# Surrogate-model predictions for materials that may not exist

[ML-r²SCAN with HSE06's shift] amorphous W58B24Zr10Na8 oxide (remark: a learned potential made the glass; this method failed a lab check): estimated Tauc gap = 4.23 eV